Q: What does ML-DFT (r2SCAN) give for amorphous La34Nb30Ag26Ta10 oxide (remark: a learned potential made the glass)?
A: The static dielectric constant ε_0 is 22.

Task: estimate the ML-DFT (r2SCAN) result for the CdSe (10-10)/Y2In interface.
Answer: interfacial energy -2.1 J/m²

Task: estimate the ML-DFT (r2SCAN) result for the a-Al2O3–CaIn interface, interfacial oxygen 2 nm⁻² (remark: a learned potential made the glass).
Answer: work of adhesion W_ad for rigid separation 2.5 J/m²

Q: What does ML-DFT (r2SCAN) give for Bi2SeO6 in Cmce?
A: The hole effective mass m_h* is 2.1 m_0.